ML estimates for real and hypothetical materials

When Y2O3–ZrO2–In2O3 glass (29.9 mol% Y2O3, 50.7 mol% ZrO2, 19.4 mol% In2O3) is calculated with ML-r2SCAN+rVV10 (remark: a learned potential made the glass), the mass density ρm is 5.65 g/cm^3. We ran ML-r2SCAN+rVV10 on 1L-WSi2N4 on a Rh(111) electrode and found that its work of adhesion W_adh for rigid separation is 0.54 J m-2. When Na5Ca2N(01-14) surface [P-3m1] is calculated with ML-DFT-r2SCAN, the vacuum work function is 2.74 eV. We ran ML-DFT-r2SCAN on Sr3Nb12Al4Sb2As4 [P6/mmm] and found that its E_form is -0.56 eV per atom. When Ti2ZrO2N [Amm2] is calculated with ML-DFT-PBEsol, the E_form is -2.40 eV per atom. When Si0.67Al0.19Sr0.14O0.88N0.59 glass is calculated with ML-DFT-r2SCAN (remark: a learned potential made the glass), the static dielectric constant is 8.0. When the interface of AlP0.5As0.5 with GaSb0.1875P0.8125 (substrate: Si(001)) is calculated with ML-HSE06 + SOC (remark: this method failed a lab check), the valence band offset (first layer relative to the second layer) is -0.79 eV. We ran ML-r2SCAN+rVV10 on SbGeSe3 [R-3] (evaluated at temperature T = 300 K) and found that its kL (no isotope scattering) is 1.86 W m-1 K-1. We ran ML-DFT-r2SCAN on Na9NS3 [Pm-3m] and found that its low-frequency dielectric constant is 10.7. We ran ML-r2SCAN with HSE06's shift on Al2O3–ZrO2 glass (83.5 mol% Al2O3, 16.5 mol% ZrO2) (remark: a learned potential made the glass; this method failed a lab check) and found that its estimated Tauc optical gap is 5.67 eV. When C16H16O14U [I2_12_12_1] is calculated with ML-DFT-HSE06, the estimated electronic band gap is 3.77 eV. We ran ML-r2SCAN+rVV10 on amorphous Si69Zr18Al13 oxide (remark: a learned potential made the glass) and found that its Young's modulus is 72 GPa. When V and Pr on each other's sites in Pr2V2O7 [Fd-3m] (charge: 0) is calculated with ML-r2SCAN+U, the close anti-site pair energy is 2.38 eV. When Ta2NbN4 [I4/mmm] is calculated with ML-r2SCAN+rVV10, the bulk modulus K is 326 GPa. When Rh(111) on Mg-ended KMgF3(001) (cubic perovskite structure) is calculated with ML-r2SCAN+rVV10 (remark: this method failed a lab check), the work of separation W_sep is 0.63 J m-2. When C47H42Si11 glass (ρ = 1.723 g/cm³) is calculated with ML-r2SCAN+rVV10 (remark: a learned potential made the glass), the formation energy is 0.14 eV per atom. When GaAs/InAs0.75P0.25 on In0.6875Ga0.3125P(001) is calculated with ML-HSE06 + SOC (remark: this method failed a lab check), the valence band offset (first layer relative to the second layer) is -0.08 eV. When interstitial Zn in Zn3(AsO4)2 [P21/c] (in the growth that favours it most) is calculated with ML-r2SCAN with HSE06 band edges (remark: further charges may be stable), the formation energy for EF in the middle of the band gap is 0.49 eV. When LaSBi [I-43m] is calculated with ML-r2SCAN+rVV10, the shear modulus G is 35.6 GPa. We ran ML-r2SCAN with HSE06 band edges on In-site Nd in indium orthovanadate [Cmcm, no. 63] (growth conditions giving the lowest defect formation energy) (remark: further charges may be stable) and found that its formation energy for EF in the middle of the band gap is 1.14 eV. We ran ML-r2SCAN+rVV10 with HSE06 band edges on a Ti2GaC(0001) contact to CaMg2N2(10-11), fit 4 (remark: this method failed a lab check) and found that its electron injection barrier is 1.14 eV. We ran an ML model of a dielectric-dependent hybrid + SOC on the interface of β-Ga1.5In0.5O3 with β-Al0.25In0.5Ga1.25O3 (substrate: β-Ga2O3(−201)) (remark: this method failed a lab check) and found that its valence band offset (first layer relative to the second layer) is -0.05 eV. We ran ML-r2SCAN+rVV10 on Bi3AsS6 [Cmc2_1] and found that its E_form is -0.30 eV per atom. We ran ML-DFT-HSE06 on Hf5Mg2Zn6W2O22 [P2] and found that its E_form is -2.51 eV per atom.